Every entry in this file is a machine-learned estimate of what the listed functional would return, not a calculated or measured result. Some random noise has been added.

When In(101) on HfSiO4(101) (zircon structure) with O at 2.3 atoms per nm² between them (remark: not checked against measurements) is treated with estimated r2SCAN, the relaxed interfacial work of separation is 1.4 J/m2.
Note on TiN(001) on Al-ended 211 MAX-type V2AlC(0001) with 1.0e15 Cl atoms per square centimetre trapped beneath the film (remark: not checked against measurements): relaxed interfacial work of separation with estimated r2SCAN is 0.6 J/m².
The estimated r2SCAN+rVV10 functional places the interfacial work of separation (both surfaces relaxed, impurity retained by the one that binds it more strongly) for the Na(110)/ZrO2(111) (baddeleyite structure) boundary decorated with 13.2 atoms of F per square nanometre (remark: this method failed a lab check: a work of adhesion's change between two substrates) at about 1.0 J/m2.
System: a layer of In(101) on a substrate of B-type pentoxide-type Ta2O5(111) with 9.0 atoms/nm² of S sandwiched between them (remark: this method failed a lab check: a work of adhesion's change between two substrates); functional: estimated r2SCAN+rVV10; relaxed work of separation (impurity left on the energetically preferred surface): 0.6 J/m².
